Cs₆BeSiSn₂Te₁₀ (I4̄2m, tetragonal) / ML-r2SCAN with spin–orbit coupling / SOC-induced conduction-band spin splitting 0 meV
InMg₂O₄ (C2/m, monoclinic) / ML-r2SCAN / sound velocity v_T (shear mode) 3.5 km s⁻¹